## NaBeAs (P4/nmm), temperature: 300
ML-DFT (r2SCAN) results
κ_L (avg., isotopically pure, 300 K, r2SCAN-BTE): 7 W/(m K)

## PRbS4Sr (Pnma), at 300 K
ML-r2SCAN+rVV10 results
k_L (no isotope scattering): 0.6 W/(m K)